The numbers that follow are not calculations or measurements: all are machine-learned estimates of what the specified method would give. Some random noise has been added.

For a system consisting of an overlayer of Ir(001) on Y2O3(110) (bixbyite structure) with 1.1e15 H atoms per square centimetre at the buried interface (remark: this method failed a lab check: a work of adhesion's change between two substrates), the estimated r2SCAN+rVV10 work of separation is 1.1 J/m².
With estimated r2SCAN, the separation energy per unit area (after relaxation, impurity kept on the side that minimizes the energy) for the Sn(100)-on-delafossite-type PdCoO2(01-12) interface carrying 0.92 ML of F (remark: not checked against measurements) is 0.7 J/m².
Estimated r2SCAN work of separation after relaxation for an interface holding S at 12.2 atoms per nm² between Sn(100) and β-gallia-type Ga2O3(100) (remark: not checked against measurements): about 0.1 J/m2.
Within estimated r2SCAN, the relaxed work of separation (impurity left on the energetically preferred surface) for lithiophosphate-type Li3PO4(110) coated with Rh(111), with O impurities at 6.5e14 cm⁻² at the boundary (remark: not checked against measurements) comes to about 0.2 J/m².
We consider a film of Cr(110) on rock salt-type MgO(001) with O at 8.8 atoms per nm² at the interface (remark: this method failed a lab check: a work of adhesion's change between two substrates), for which the estimated r2SCAN+rVV10 film-substrate work of separation (including relaxation, with the impurity remaining on the surface where it is more stable) is 0.8 J/m2.
The work of separation after relaxation that estimated r2SCAN assigns to In(101) on orthorhombic perovskite-type LaGaO3(120) with 0.81 ML of Al between them (remark: not checked against measurements) is 1.1 J/m2.
Estimated r2SCAN | the Sc(0001)/TaN-ended ε-Fe2N-type Ta2N(11-21) boundary decorated with Al at 1 monolayer coverage (remark: not checked against measurements) | impurity-modified work of separation | 3.35 J/m2
Applied to the Pt(001)/SiO2(101) (α-cristobalite structure) boundary decorated with 3.3 atoms/nm² of Mn (remark: this method failed a lab check: a work of adhesion's change between two substrates), estimated r2SCAN+rVV10 gives the work of separation (relaxed, with the impurity staying on whichever surface gives the lower energy) as 0.8 J/m².
The work of separation (relaxed, with the impurity staying on whichever surface gives the lower energy) obtained with estimated r2SCAN for FeB-type TiB(101) coated with Ta(110), with N at 5.8 atoms per nm² at the boundary (remark: not checked against measurements) is 3.37 J/m².
